Rough figures, taken from calculations and perturbed at random.

Within approximate HSE06, the ε(2-/4-) − E_v for the vacancy–S complex (V_Si–S_O) in α-quartz SiO2 (remark: S_O–v_Si(-4) may not be converged) comes to about 6.98 eV.
If approximate r²SCAN is used for the Sn–C complex (Sn_Si–C_O) in alpha-quartz SiO2 (remark: C_O–Sn_Si(+3) may not be converged; C_O–Sn_Si(+2) may not be converged; the host may rearrange around C_O–Sn_Si(+2)), the resulting ε(3+/2+) − E_v is about -1.0 eV.
We report the approximate r²SCAN interface segregation energy E_seg with respect to bulk Si for Te in place of Ge or Si at the interface of Si0.75Ge0.25 on Si(110) (0.6×10¹⁴ per cm²) (remark: the alloy is an ordered stand-in) as 0.0 eV.
When Be migration by the vacancy mechanism in AlN (P63mc, wurtzite, on Al's site, paired with a vacancy of Al, charge -4) (remark: The guest and the vacancy have formal charges of one sign, so they may repel, and be kept together only by the definition) is treated with approximate r²SCAN, the energy of the highest-lying transition state in which the impurity atom moves is about 2.09 eV.
System: Zr migration by the vacancy mechanism in W (Im-3m, bcc, on W's site, paired with a vacancy of W); functional: approximate r²SCAN; energy of the highest-lying transition state in which the impurity atom moves: 0.36 eV.
Modelling the H–F complex (H_i–F_i) in Ge-I with approximate HSE06, one finds that the association energy (neutral pair from neutral constituents, isolated defects minus complex) is 1.2 eV.
Estimated interface segregation energy E_seg with respect to bulk Si for interstitial oxygen at the interface of Si0.5Ge0.5 grown on (110)-oriented silicon (incorporated dose: 1.19x10^14 at/cm2) (remark: the alloy is an ordered stand-in) (approximate r²SCAN): about -0.15 eV.
